# Estimates from a network trained on simulations for real and hypothetical materials (not simulated directly)

ML-r2SCAN+rVV10 run on CoLa2O3Br2 bilayer (remark: this method failed a lab check) finished: work of adhesion (Wad) = 0.34 J m⁻²
ML-r2SCAN+rVV10 with HSE06 band edges run on Fm-3m NaI(100)/Pna21 MgSiN2(010) stack finished: valence band lineup (NaI measured from MgSiN2) = 0.1 eV
ML-r2SCAN+D3 run on As53Ga10Se16Te21 glass (remark: a learned potential made the glass) finished: estimated band gap excluding tail states = 1.2 eV
ML-r2SCAN+rVV10 run on BaCa3Se4 [P63/mmc] finished: electron band mass = 0.5 m₀
ML-DFT (r2SCAN) run on Na2O4S [Pbcn, no. 60], for T = 300 K finished: phonon thermal conductivity of the isotopically pure crystal = 1.3 W/mK
ML-r2SCAN+rVV10 run on F-43m AlP(110) with an I4/mmm NbPd3(001) overlayer (remark: this method failed a lab check) finished: ideal work of separation (W_sep) = 2.9 J m⁻²
ML-r2SCAN+rVV10 with HSE06 band edges run on P-1 HfZrO4(001) [baddeleyite (001)]/R-3 La4Ti3O12(01-12) stack finished: valence band lineup (HfZrO4 measured from La4Ti3O12) = -0.4 eV
ML-r2SCAN+rVV10 run on Rb4AgAuBr2 [I4/mmm] finished: electron band mass = 0.5 m₀
ML-r2SCAN+rVV10 with HSE06 band edges run on B4Ba3In2S4Se8 [F222, no. 22], selenium vacancy (VSe) (remark: further charges may be stable) finished: transition level ε(−/0) measured from the VBM = 2.6 eV
ML-DFT (r2SCAN) run on ClHfN [R-3m, no. 166] finished: mh = 1.2 m₀
ML-hybrid DFT (HSE06) run on Ag2F7K3 [Ccce, no. 68] finished: estimated E_gap = 0.1 eV
ML-hybrid DFT (HSE06) run on SrNbO2N [I4/mcm], (101) surface, from the bulk band edges finished: ionization potential (IP) = 5.6 eV